# A fitted model's guesses for known or invented materials (not simulated directly)

Crystal; Theory; Remark; DC dielectric constant
amorphous Nb72Zr25Si3 oxynitride with 18% N; ML-r²SCAN; a learned potential made the glass; 26.3
amorphous Al0.64Na0.23Si0.13O1.335; ML-r²SCAN; a learned potential made the glass; 7.23